Surrogate-model predictions

Formula  Case  Theory  Binding energy (positive if they attract) (Li_Hf(-1) + Sr_Hf(0) → Li_Hf–Sr_Hf(-1)) [eV]
baddeleyite-type HfO$_2$  complex of a substitutional Li impurity at the Hf site and a substitutional Sr impurity at the Hf site  ML-estimated HSE06  1.85